These calculated values have been blurred a little, so none is exact.

The energy of segregation from the bulk that approximate HSE06 + spin-orbit coupling assigns to the amorphous Ti0.50(Si,Ge)0.50 contact to Si0.5Ge0.5 with Al replacing Ge in the film (wide sample 3, site 15, neighbouring atoms 6 Ti, 1 Ge and 1 Si) is -0.46 eV.
For In for Si in plane 2 (site 2, with 4 Si as neighbours) at a contact of amorphous Ti0.50Si0.50 on Si, sample 10, approximate r2SCAN (VASP, relaxed) gives the energy of segregation from the bulk as -0.62 eV.
For B substituting for Si in plane 4 (site 2, 4 Si neighbors) at the a-Ti0.50Si0.50/Si interface, sample 10, we find the approximate r2SCAN (VASP, relaxed) energy of segregation from the bulk to be -0.31 eV.
Next is Ga for Si in plane 3 (site 1, with 4 Si as neighbours) at a contact of amorphous Zr0.50Si0.50 on Si, sample 3, where approximate r2SCAN (VASP, relaxed) puts the energy of segregation from the bulk at about -0.6 eV.
For phosphorus incorporated in the film on the germanium site surrounded by 7 titanium and 1 germanium atoms (site 6) in sample 1 of germanium contacted with amorphous Ti0.50Ge0.50, approximate r2SCAN (VASP, relaxed) gives the energy of segregation from the bulk as about -2.03 eV.
For the energy of segregation from the bulk for B in a void of the film (site 1, with 2 Ti and 4 Si as neighbours) at a contact of amorphous Ti0.50Si0.50 on Si, wide sample 8, the approximate r2SCAN (VASP, relaxed) value is about -0.39 eV.
We consider substitutional C on Si site 4 (3 Ti and 3 Si neighbors) in layer 2 of the a-Ti0.50Si0.50/Si interface (sample 14), for which the approximate r2SCAN (Ansatz, unrelaxed) energy of segregation from the bulk is 0.40 eV.
Within approximate r2SCAN (VASP, relaxed, k points: 4), the energy of segregation from the bulk for B substituting for Si in plane 1 (site 1, 4 Si neighbors) at the a-Y0.33Si0.67/Si interface, sample 4 comes to about -0.1 eV.
If you need the energy of segregation from the bulk for tin incorporated in the film on the silicon site surrounded by 7 titanium and 1 silicon atoms (site 7) in sample 15 of silicon contacted with amorphous Ti0.50Si0.50, approximate r2SCAN (VASP, relaxed) gives -0.23 eV.
Note on the Ga-for-Si substitution in layer 2 of wide a-Ti0.50(Si,Ge)0.50/Si0.5Ge0.5 interface sample 6 (site 3, NN: 2 Ge + 2 Si): energy of segregation from the bulk with approximate r2SCAN (Ansatz, on VASP's structure) is about -0.63 eV.
Modelling P substituting for Si in plane 2 (site 4, 4 Si neighbors) at the a-Pt0.50Si0.50/Si interface, sample 2 with approximate r2SCAN (Ansatz, on VASP's structure, spin orbit: False), one finds that the energy of segregation from the bulk is -0.9 eV.
The predicted energy of segregation from the bulk for P in a void on the film side of the a-Ti0.50Si0.50/Si interface (sample 22, site 3, coordinated by 1 Ti and 6 Si), using approximate HSE06 + spin-orbit coupling, is -0.32 eV.
